Surrogate-model predictions

beta-Ga2O3 in C2/m, 1NN complex of the Mo_Ga substitutional defect with Lu occupying one Ga site | ML-estimated HSE06 (remark: shallow levels aren't counted) | +3/+2 thermodynamic level (from VBM) 1.34 eV
wurtzite GaN in P63mc, Ag_Ga-Si_Ga pair | estimated HSE06 (remark: shallow levels aren't counted) | 0/-1 level, VBM-referenced 1.25 eV
CaF2 in Fm-3m, As on F's site next to Hf on Ca's site | ML-predicted HSE06 (remark: shallow levels aren't counted) | ε(+4/+2) above the valence band maximum 2.61 eV
HfSiO4 in I41/amd, Al on Hf's site next to a vacancy of O | ML-estimated HSE06 (remark: shallow levels aren't counted) | -3/-4 level relative to the VBM 7.11 eV
HfO2 in Pca21, one Ta atom in place of a host Hf atom directly beside Ca occupying one Hf site | ML-predicted HSE06 (remark: shallow levels aren't counted) | thermodynamic -4/-5 level above the valence band 5.61 eV
wurtzite AlN, Sb-on-Al substitution adjacent to one Sb atom in place of a host Al atom | surrogate HSE06 (remark: shallow levels aren't counted) | transition level above valence band (-1/-2) 5.3 eV
HfZrO4 in Pc, Al_Hf-V_Hf pair, an ordered alloy | ML-HSE06 (remark: shallow levels aren't counted) | (-3/-5) level measured from the valence band maximum 2.2 eV
low quartz (SiO2), interstitial Cu beside a P_Si substitution | estimated HSE06 (remark: shallow levels aren't counted) | transition level above valence band (+2/0) 3.85 eV